Q: What does ML-r2SCAN give for La4Be6Si7NiO28 [No. 6]?
A: The estimated band gap is 0.78 eV.

Task: estimate the ML-r2SCAN result for Te and Se on each other's sites in Pm3FeTe5Se [P-6m2] (charge: 0).
Answer: energy to exchange two nearby atoms 0.04 eV

Q: What does ML-r2SCAN+rVV10 give for monolayer ZrS2 on Ir(111)?
A: The unrelaxed work of separation is 1.67 J/m².

Q: What does ML-r2SCAN+rVV10 give for Si0.83La0.1Al0.07OxNy glass (N/(N+O) = 0.16) (remark: a learned potential made the glass)?
A: The density is 2.92 g/cm³.

Task: estimate the ML-r2SCAN+rVV10 result for BeC4H2O4(H2O)2 in bilayer form (remark: this method failed a lab check).
Answer: work of separation 0.489 J/m²

Task: estimate the ML-HSE06 result for Si15H17Cl3O [No. 2].
Answer: estimated band gap 3.29 eV

Q: What does ML-r2SCAN give for the interface between VNi and a-SiO2 (remark: a learned potential made the glass)?
A: The unrelaxed work of separation is 1.22 J/m².

Task: estimate the ML-r2SCAN+rVV10 with HSE06 band edges result for 1L-MoS2 supported on IrTe2 (remark: this method failed a lab check).
Answer: electron barrier 0.79 eV

Task: estimate the ML-r2SCAN result for AgTiO2 (10-2) [No. 10].
Answer: surface energy 0.74 J/m2

Q: What does ML-r2SCAN give for Ba2PdPt2 [No. 12]?
A: The formation energy is -0.74 eV/atom.

Q: What does ML-r2SCAN+rVV10 with HSE06 band edges give for monolayer Bi2Se3 on Co(0001) (remark: this method failed a lab check)?
A: The electron barrier is -0.80 eV.

Task: estimate the ML-r2SCAN result for the (101) surface of ThAs2 [P4/nmm].
Answer: work function 4.61 eV